These calculated values have been blurred a little, so none is exact.

Q: What is the approximate hybrid DFT (HSE06) metastable double acceptor level (2-/-) above Ev for an yttrium–yttrium defect pair (Y_{Hf}–Y_{Hf}) in HfZrO4 (Pc, ordered alloy phase)? A: 0.2 eV.
The approximate DFT (r2SCAN) prediction for the metastable double donor level (+/2+) above Ev of a vacancy of O next to a vacancy of O in alpha-SnO (P4/nmm) is about 0.4 eV.
The approximate hybrid DFT (HSE06) prediction for the metastable transition level (4-/3-) above Ev of a silicon–nitrogen defect pair (Si_{Hf}–N_{O}) in o-HfO2 (Pca2_1) (remark: some electrons of N_O–Si_Hf(-3) may be the host's own) is 6.03 eV.
As for C on O's site next to interstitial H in monoclinic ZrO2 (P21/c), the metastable donor level (0/+) above Ev with approximate hybrid DFT (HSE06) comes out at 3.51 eV.
Note on B on Be's site next to B on Be's site in wurtzite BeO (P63mc): metastable donor level (0/+) above Ev with approximate DFT (r2SCAN) is about 4.4 eV.
